Machine-learning estimates, not calculations

With surrogate HSE06, we obtain for an interstitial Cu atom paired with one C atom in place of a host O atom at nearest-neighbour distance in polar orthorhombic HfO2 a charge-conserving binding energy for C_O(+4) + Cu_i(+1) → C_O–Cu_i(+5) of 0.13 eV.